Rough figures, taken from calculations and perturbed at random.

Result for cobalt diffusing interstitially in zinc-blende ZnS (q = +2, unpaired electrons: 3), approximate r²SCAN level, migration barrier (in all three dimensions): about 0.44 eV.
For the migration barrier (in all three dimensions) for Br migration by the interstitial mechanism in AlAs (F-43m, zinc-blende, charge +1), the approximate r²SCAN value is 1.8 eV.
System: vacancy-mediated iron diffusion on the gallium sublattice in wurtzite GaN (q = -3, unpaired electrons: 5); functional: approximate r²SCAN; migration barrier (within the (0 0 1) plane): about 2.17 eV.
The approximate HSE result for the migration barrier (in all three dimensions) of K migration by the interstitial mechanism in InP (F-43m, zinc-blende, charge +1) is 1.11 eV.
Note on C migration by the vacancy mechanism in Y3Al5O12 (Ia-3d, garnet, on O's site, paired with a vacancy of O, charge 0): migration barrier (in all three dimensions) with approximate r²SCAN is about 2.86 eV.
The table lists the approximate r²SCAN migration barrier (in all three dimensions) for Ga migration by the interstitial mechanism in ZnS (F-43m, zinc-blende, charge +1) as 0.11 eV.
